1. IrSi(010) [Pnma] deposited on Si$_2$N$_2$O(110) [Cmc2$_1$], coincidence cell 2: ML-r²SCAN+rVV10 with HSE06 band edges (remark: this method failed a lab check) electron barrier 4.0 eV
2. Fm-3m Au(111) on F-43m TiPtGe(100): ML-r²SCAN+rVV10 with HSE06 band edges (remark: this method failed a lab check) electron barrier 1.0 eV
3. Ru(0001) [P6$_3$/mmc] deposited on ZnSnF$_6$(01$\bar{1}$2) [R$\bar{3}$]: ML-r²SCAN+rVV10 with HSE06 band edges (remark: this method failed a lab check) electron barrier 0.6 eV
4. Ag$_3$Sn(100) [Pmmn] deposited on ZrSiO$_4$(100) [I4$_1$/amd]: ML-r²SCAN+rVV10 with HSE06 band edges (remark: this method failed a lab check) electron barrier 2.1 eV
5. Pt(111) [Fm$\bar{3}$m] deposited on MgGeO$_3$(110) [C2/c]: ML-r²SCAN+rVV10 with HSE06 band edges (remark: this method failed a lab check) electron barrier 1.3 eV
6. Ti$_8$C$_5$(0001) [R$\bar{3}$m] deposited on OsAs$_2$(010) [Pnnm]: ML-r²SCAN+rVV10 with HSE06 band edges (remark: this method failed a lab check) electron barrier 0.1 eV
7. Na(110) [Im$\bar{3}$m] deposited on Al$_2$O$_3$(0001) [R$\bar{3}$c]: ML-r²SCAN+rVV10 with HSE06 band edges (remark: this method failed a lab check) electron barrier 3.2 eV
8. Ti(10$\bar{1}$1) [P6$_3$/mmc] deposited on Ag$_2$BaSnS$_4$(001) [I222]: ML-r²SCAN+rVV10 with HSE06 band edges (remark: this method failed a lab check) electron barrier 0.7 eV
9. ScPt(110) [Pm$\bar{3}$m] deposited on In$_2$O$_3$(100) [Ia$\bar{3}$], coincidence cell 2: ML-r²SCAN+rVV10 with HSE06 band edges (remark: this method failed a lab check) electron barrier -0.5 eV
10. Mo(111) [Im$\bar{3}$m] deposited on Ba$_4$Ta$_2$O$_9$(0001) [P6$_3$/m]: ML-r²SCAN+rVV10 with HSE06 band edges (remark: this method failed a lab check) electron barrier 1.4 eV
11. ZrTe$_3$(10$\bar{1}$) [P2$_1$/m] deposited on GaP(110) [F$\bar{4}$3m]: ML-r²SCAN+rVV10 with HSE06 band edges (remark: this method failed a lab check) electron barrier 1.4 eV
12. TaB(010) [Cmcm] deposited on SrTiO$_3$(100) [Pm$\bar{3}$m]: ML-r²SCAN+rVV10 with HSE06 band edges (remark: this method failed a lab check) electron barrier 0.3 eV
13. I4/m Ti5Te4(110) on Pa-3 RuTe2(100): ML-r²SCAN+rVV10 with HSE06 band edges (remark: this method failed a lab check) electron barrier -0.4 eV
14. LaB$_6$(111) [Pm$\bar{3}$m] deposited on CaMg$_2$As$_2$(10$\bar{1}$1) [P$\bar{3}$m1]: ML-r²SCAN+rVV10 with HSE06 band edges (remark: this method failed a lab check) electron barrier 1.1 eV
15. Pd$_3$B(001) [Pnma] deposited on Bi$_2$Te$_3$(0001) [R$\bar{3}$m]: ML-r²SCAN+rVV10 with HSE06 band edges (remark: this method failed a lab check) electron barrier -0.6 eV
16. CaTi$_2$O$_4$(001) [Cmcm] deposited on ThOTe(001) [P4/nmm]: ML-r²SCAN+rVV10 with HSE06 band edges (remark: this method failed a lab check) electron barrier -0.3 eV
17. Pt(110) [Fm$\bar{3}$m] deposited on Rb$_2$HgO$_2$(001) [I4/mmm]: ML-r²SCAN+rVV10 with HSE06 band edges (remark: this method failed a lab check) electron barrier 1.2 eV
18. P4/mmm Sr2Nb5O9(001) on R-3 La4Ti3O12(0001): ML-r²SCAN+rVV10 with HSE06 band edges (remark: this method failed a lab check) electron barrier 0.6 eV
19. Im-3m Ta(111) on P63/mmc MoTe2(0001): ML-r²SCAN+rVV10 with HSE06 band edges (remark: this method failed a lab check) electron barrier 0.4 eV
20. Zn(0001) [P6$_3$/mmc] deposited on MgB$_7$(011) [Imma]: ML-r²SCAN+rVV10 with HSE06 band edges (remark: this method failed a lab check) electron barrier 1.2 eV
21. P4/mmm TiAlN2(001) [rock salt (100)] on Pnma BeAl2O4(100): ML-r²SCAN+rVV10 with HSE06 band edges (remark: this method failed a lab check) electron barrier 3.2 eV
22. ZrRu(100) [Pm$\bar{3}$m] deposited on C(111) [Fd$\bar{3}$m], coincidence cell 3: ML-r²SCAN+rVV10 with HSE06 band edges (remark: this method failed a lab check) electron barrier 4.2 eV
23. Sr(10$\bar{1}$0) [P6$_3$/mmc] deposited on Cu$_2$MgSiSe$_4$(110) [Pmn2$_1$]: ML-r²SCAN+rVV10 with HSE06 band edges (remark: this method failed a lab check) electron barrier 0.4 eV
24. Fm-3m NbN(100) on R-3 NaBiO3(0001): ML-r²SCAN+rVV10 with HSE06 band edges (remark: this method failed a lab check) electron barrier -0.6 eV
25. Fm-3m Au(110) on F-43m SiGe(110): ML-r²SCAN+rVV10 with HSE06 band edges (remark: this method failed a lab check) electron barrier 0.8 eV
26. TiRu(100) [Pm$\bar{3}$m] deposited on CsCl(110) [Pm$\bar{3}$m]: ML-r²SCAN+rVV10 with HSE06 band edges (remark: this method failed a lab check) electron barrier 1.6 eV
27. YB$_4$(110) [P4/mbm] deposited on Dy$_2$S$_3$(110) [Ia$\bar{3}$]: ML-r²SCAN+rVV10 with HSE06 band edges (remark: this method failed a lab check; 4f levels left out) electron barrier 0.6 eV
28. Fd-3m LiZn(100) on P21/m ZrS3(001): ML-r²SCAN+rVV10 with HSE06 band edges (remark: this method failed a lab check) electron barrier 0.2 eV
29. CaTi$_2$O$_4$(001) [Cmcm] deposited on GeTe(11$\bar{2}$0) [R3m]: ML-r²SCAN+rVV10 with HSE06 band edges (remark: this method failed a lab check) electron barrier 0.3 eV
30. Pt(111) [Fm$\bar{3}$m] deposited on SiC$_2$N$_4$(100) [Pn$\bar{3}$m]: ML-r²SCAN+rVV10 with HSE06 band edges (remark: this method failed a lab check) electron barrier 3.8 eV
31. MoN(11$\bar{2}$0) [P6$_3$mc] deposited on HfS$_2$(0001) [P$\bar{3}$m1]: ML-r²SCAN+rVV10 with HSE06 band edges (remark: this method failed a lab check) electron barrier 0.2 eV
32. NbSe$_2$(0001) [P6$_3$/mmc] deposited on BaTiO$_3$(11$\bar{2}$0) [R3m]: ML-r²SCAN+rVV10 with HSE06 band edges (remark: this method failed a lab check) electron barrier 2.2 eV